Approximate values from a learned model for real and hypothetical materials (not first-principles results).

The (10-12) surface of K2AlRuO6 (P63/mmc) was studied in ML-r2SCAN, where its γ_surf equals 0.52 J/m².
Within ML-r2SCAN+rVV10, YSn2Cu2O4 (#139) is found to have a predicted electronic band gap of 0.00 eV.
Within ML-HSE06 with spin–orbit coupling, a SiGe (78.125% Ge)/SiGe (28.125% Ge) heterostructure grown on GaAs(001) (remark: this method failed a lab check) is found to have a valence band offset ΔE_v (positive if lower in the second layer) of 0.28 eV.
Within ML-HSE06 with spin–orbit coupling, an InAlAs (62.5% In)/In0.8125Al0.1875As0.9375P0.0625 heterostructure grown on In0.0625Al0.9375As(001) (remark: this method failed a lab check) is found to have a conduction band offset ΔE_c (positive if lower in the first layer) of -0.25 eV.